Within ML-r2SCAN+rVV10, AsS (space group P21/c, No. 14) is found to have a θ_Debye of 175 K. Ba2PtZn6Al (space group R-3m) was studied in ML-r2SCAN meta-GGA, where its θ_Debye equals 229 K. ScSi2Ag5TeSe5S2 (space group P21, No. 4) was studied in ML-r2SCAN+rVV10, where its θ_Debye equals 178 K. SnMnAg2S4 (space group Pna21, No. 33) was studied in ML-r2SCAN meta-GGA, where its θ_Debye equals 205 K. Within ML-r2SCAN meta-GGA, V3Si3Ru4Pt6 (space group P4/mnc, No. 128) is found to have a θ_Debye of 401 K. Within ML-r2SCAN meta-GGA, Ti3CuAu2 (space group Pmma) is found to have a θ_Debye of 298 K. Within ML-r2SCAN meta-GGA, Mo5SnNb5Ta12Hf (space group C2/m, No. 12) is found to have a θ_Debye of 280 K. BeHgS2 (space group Pna21, No. 33) was studied in ML-r2SCAN meta-GGA, where its θ_Debye equals 303 K. MgDy2BaO5 (space group Immm, No. 71) was studied in ML-r2SCAN+U, where its θ_Debye equals 444 K. Within ML-r2SCAN meta-GGA, InAg2Y4Si (space group R-3m, No. 166) is found to have a θ_Debye of 265 K. Au12Ni4Zn4Sc13Zr2 (space group Immm, No. 71) was studied in ML-r2SCAN meta-GGA, where its θ_Debye equals 253 K. Within ML-r2SCAN meta-GGA, K2Au7Cd12 (space group P-6) is found to have a θ_Debye of 146 K. AuPd4Ga2In3 (space group P3, No. 143) was studied in ML-r2SCAN meta-GGA, where its θ_Debye equals 240 K. VCu2CaSi (space group Imm2, No. 44) was studied in ML-r2SCAN meta-GGA, where its θ_Debye equals 381 K. Within ML-r2SCAN meta-GGA, NdSi3Se4 (space group Pm-3n) is found to have a θ_Debye of 231 K. Within ML-r2SCAN meta-GGA, Zr3NiAu2Al3 (space group P-62m) is found to have a θ_Debye of 376 K. Sr2AlGeRu2O10 (space group Pc, No. 7) was studied in ML-r2SCAN+U, where its θ_Debye equals 474 K. BV3O9 (space group C2/c) was studied in ML-r2SCAN meta-GGA, where its θ_Debye equals 397 K. Within ML-r2SCAN meta-GGA, PdMnTaI (space group Pmmm, No. 47) is found to have a θ_Debye of 190 K. Ba8MgZn2 (space group P321) was studied in ML-r2SCAN meta-GGA, where its θ_Debye equals 116 K. Y3SiTe2 (space group Immm) was studied in ML-r2SCAN+rVV10, where its θ_Debye equals 302 K. Within ML-r2SCAN meta-GGA, Ga7Bi3 (space group Im-3m, No. 229) is found to have a θ_Debye of 149 K. Within ML-r2SCAN meta-GGA, PdPtTb (space group P-6m2, No. 187) is found to have a θ_Debye of 205 K. Within ML-r2SCAN+U, MnAg2TeO6 (space group P6322, No. 182) is found to have a θ_Debye of 280 K.